CsSi2SnAuSe7 [C2/c], at 300 K
functional: ML-r²SCAN
median group velocity vg of the heat carriers: 1.103 km s⁻¹

monoclinic CsRbGeS₃ [C2/m]
functional: ML-r2SCAN+rVV10 shifted to the HSE06 gap
long-wavelength refractive index: 1.94

triclinic AlInNi₂Te₄ [P1]
functional: ML-r2SCAN+rVV10
phonon free energy at 200 K: -6.2 meV/atom

orthorhombic SnAl₃Sc₄ [Pmm2]
functional: ML-r²SCAN
ε2^inter(2 eV): 13.2

tetragonal Zn₄PtRh [P4/mmm]
functional: ML-r²SCAN
ε2^inter(2 eV): 12.2

orthorhombic SnBr₄ [Cmmm]
functional: ML-r2SCAN+rVV10 shifted to the HSE06 gap
Abbe number Vd: 14.2

Ca2In2S5 [P-3m1]
functional: ML-r2SCAN+rVV10
universal anisotropy index (5G_V/GR + KV/KR − 6): 1.29

orthorhombic GaYCa₂S₅ [Cmc2₁]
functional: ML-r²SCAN
estimated volume deformation potential of the band gap aV: 1.95 eV

tetragonal InSc₁₁ [I4₁/amd]
functional: ML-r²SCAN
largest principal value of ωp: 1.60 eV

cubic Tl₃MgN₄ [Pm3̄m], neutral point defect V_N
functional: ML-r²SCAN
net moment change per monovacancy (ΔM_vac): -0.007 μ_B

VO(TaO4) [P4/n]
functional: ML-r2SCAN+rVV10
average sound speed v_avg: 3.28 km s⁻¹

Sr3SnS4 [Pmm2]
functional: ML-r2SCAN+rVV10
universal anisotropy index (5G_V/GR + KV/KR − 6): 0.97